Estimates from a network trained on simulations for real and hypothetical materials (not simulated directly).

| Compound | Space group | Theory | Formation energy per atom [eV per atom] |
|---|---|---|---|
| Ca12Ir6Si | Im-3 | ML-r2SCAN | -0.32 |
| Hf4P5 | P-6m2 | ML-r2SCAN | -1.20 |
| MgNi2(SbO4)2 | R-3 | ML-r²SCAN+U | -1.70 |
| Ba2Ga3SrSb4 | P-4m2 | ML-r²SCAN+rVV10 | -0.71 |
| CaGa3CuPd | P1 | ML-r2SCAN | -0.50 |
| YRuPt2 | P4/mmm | ML-r2SCAN | -0.68 |
| LiP3H2 | Cc | ML-r2SCAN | -0.22 |
| Bi3InTa4O16 | P1 | ML-r2SCAN | -2.44 |
| CdInSbSe | Pmm2 | ML-HSEsol | -0.40 |
| Y6Ta4Al11Rh3 | P6_3/mmc | ML-r2SCAN | -0.61 |
| CaLa3In4 | P4/mmm | ML-r2SCAN | -0.63 |
| SrIr2Se5 | P-1 | ML-r2SCAN | -0.80 |
| Ca5Pd4In | P4/mmm | ML-r2SCAN | -0.64 |
| La7Ti4OsO21 | P3c1 | ML-r²SCAN+U | -3.46 |
| NaMg2Ni2Te3P3 | Pmm2 | ML-r2SCAN | -0.52 |
| Ba2NiB6 | P4mm | ML-r2SCAN | -0.21 |